| Compound | Space group | Functional | E-modulus [GPa] |
|---|---|---|---|
| Mn2TiS6 | #12 | ML-r2SCAN+rVV10 | 54 |
| LiMn3LaO8 | R-3m | ML-r2SCAN meta-GGA | 162 |
| Mg13TaGa3CoIr4 | #47 | ML-r2SCAN meta-GGA | 119 |
| Rb2CdCr2O8 | #166 | ML-r2SCAN meta-GGA | 49.2 |
| CuAg2Sn4Pt8 | P321 | ML-r2SCAN meta-GGA | 116 |
| Ra2Ca2Sb2O | P-1 | ML-r2SCAN meta-GGA | 60 |
| Ac8Sb2AsSe5 | P-3 | ML-r2SCAN meta-GGA | 78 |
| RbTl3Ca8CoTa9PaSbO39 | #1 | ML-r2SCAN meta-GGA | 114 |